Sr2Cu3GaAl4 [P-4m2] by ML-r²SCAN => imaginary part of the dielectric constant due to interband transitions at 1.5 eV 20.3